Note: every value here is a machine-learned estimate of the named method's result; none was calculated or measured. Some random noise has been added.

For reference, the surrogate HSE06 pairwise binding energy for Ga occupying one C site as a nearest neighbour of interstitial Al in diamond (remark: all defects neutral) is about 5.3 eV.
Density functional theory with surrogate HSE06 puts the neutral complex binding energy for substitutional Te on the O site immediately neighbouring one Ni atom in place of a host Si atom in Si2N2O at 2.2 eV.
Estimated defect binding energy (pair and separate parts all uncharged, positive means bound) for Na at an interstitial site next to the Y-on-Zn substitution in zinc-blende ZnTe (surrogate HSE06): 0.5 eV.
Applied to a complex of Zr at an interstitial site and interstitial O at nearest-neighbour separation in GeO2 (P3121) (remark: all defects neutral), surrogate HSE06 gives the pair binding energy as about 3.79 eV.
When an adsorbed N atom and an extra C atom on the monolayer on neighbouring sites in monolayer MoS2 is treated with surrogate HSE06, the binding energy (energy released when two neutral defects form a neutral pair) is 2.3 eV.
The predicted binding energy (energy released when two neutral defects form a neutral pair) for the C-on-Al substitution and an extra Fe atom between lattice sites side by side in θ-Al2O3, using surrogate HSE06, is 3.82 eV.
For a system consisting of a complex of one Mn atom in an interstitial position and an extra O atom between lattice sites at nearest-neighbour separation in GaN (P63mc), the surrogate HSE06 neutral-pair binding energy (positive when the pair is more stable than its separate neutral parts) is 3.21 eV.
Property: pair dissociation energy (energy needed to split the neutral pair into isolated neutral defects); system: one Sn atom in place of a host Si atom immediately neighbouring one Cl atom in place of a host O atom in zircon, ZrSiO4; surrogate HSE06 value: 1.46 eV.
The defect-defect binding energy that surrogate HSE06 assigns to one Sb atom in place of a host Se atom next to the Au_Zn substitutional defect in zinc-blende ZnSe (remark: all defects neutral) is 1.1 eV.
In the surrogate HSE06 description of Si occupying one S site and one Zr atom in place of a host Mo atom on neighbouring sites in MoS2 (P63/mmc), the binding energy (cost of moving the two defects far apart, all species neutral) is about 0.4 eV.
For a single Sn atom replacing La immediately neighbouring P on the O sublattice in rhombohedral LaAlO3, the pair binding strength (energy by which the neutral pair lies below its separate neutral constituents) expected from surrogate HSE06 is 4.5 eV.
The surrogate HSE06 prediction for the pair binding energy (energy of the isolated neutral defects minus that of the neutral pair) of InGaZnO4 (P2/m) with Re on the In sublattice sitting right next to the W interstitial is 2.9 eV.
If surrogate HSE06 is used for an extra C atom on the monolayer adjacent to the W adatom in monolayer MoTe2, the resulting pair binding energy (neutral charge states, negative if unbound) is -0.1 eV.
For Na at an interstitial site in the first coordination shell of an extra Au atom between lattice sites in zinc-blende ZnTe (remark: all defects neutral), the pairwise binding energy at the surrogate HSE06 level of theory is 1.4 eV.
